Surrogate-model predictions

HoAs(100) [Fm3̄m] covered by ZrIr₃(110) [Pm3̄m] was studied in estimated r2SCAN+rVV10, where its W_sep equals 3.1 J m⁻². Within estimated r2SCAN+rVV10, YF₃(010) [Pnma] covered by InTe(110) [Fm3̄m] (remark: this method failed a lab check: work of separation) is found to have a W_sep of 0.4 J m⁻². Within estimated r2SCAN+rVV10, Na(110) [Im3̄m] covered by Ba₂Nb₅O₉(001) [P4/mmm] is found to have a W_sep of 1.14 J m⁻². Within estimated r2SCAN+rVV10, P21/m ZrTe3(10-1) on Fd-3m NdPt2(110) is found to have a W_sep of 1.88 J m⁻². Pa(110) [I4/mmm] covered by MgAu(100) [Pm3̄m] was studied in estimated r2SCAN+rVV10, where its W_sep equals 2.97 J m⁻². MnPd(110) [P4/mmm] covered by PtTe(0001) [R3̄m] was studied in estimated r2SCAN+rVV10, where its W_sep equals 1.64 J m⁻². Within estimated r2SCAN+rVV10, Fm-3m ZrB12(111) on C2/m MnPS3(001) (remark: this method failed a lab check: work of separation) is found to have a W_sep of 0.96 J m⁻². Within estimated r2SCAN+rVV10, Fm-3m ZrN(100) on C2/m NbAs2(20-1) is found to have a W_sep of 2.1 J m⁻².